Cs<sub>8</sub>H<sub>3</sub>I<sub>3</sub>BrCl [R-3m, no. 166]
functional: ML-r²SCAN+rVV10
electron mass (along c): 0.7 m_e

YHfGa3 [I4mm]
functional: ML-r²SCAN
reflectance (550 nm): 50 %

Zr2Pt2InTe [I-42d]
functional: ML-r²SCAN
largest longitudinal e: 0.1 C/m²

In4GeAs2S [I-4]
functional: ML-r²SCAN+SOC
conduction spin splitting coefficient α: 0.237 eV Å